Estimated by a model fitted to DFT

- SiC [F-43m], v_C-mediated Ta_C diffusion, 3C, 1+ charge state: surrogate HSE06 hybrid DFT migration barrier 6.1 eV
- GaP [F-43m], Se migration by the vacancy mechanism, zinc-blende, on P's site, paired with a vacancy of P, charge 0: estimated HSE06 hybrid DFT migration barrier 2.88 eV